Estimated by a model fitted to DFT

[ML-estimated r2SCAN+rVV10] film of AlB2-type ThNi2 (10-11) on face-centered cubic Ac (111): interfacial work of separation = 2.27 J m-2
[ML-estimated r2SCAN+rVV10] film of cubic TmMg (100) on cubic Laves phase LuIr2 (111): interfacial work of separation = 4.12 J m-2
[ML-estimated r2SCAN+rVV10] film of cubic YbHg (110) on cubic TiNiSn (110) (remark: this method failed a lab check: work of separation): interfacial work of separation = 2.42 J m-2
[ML-estimated r2SCAN+rVV10] I4/mcm CuAl2(101) on P21/c Ba2Bi2O5(100) (remark: this method failed a lab check: work of separation): interfacial work of separation = 1.3 J m-2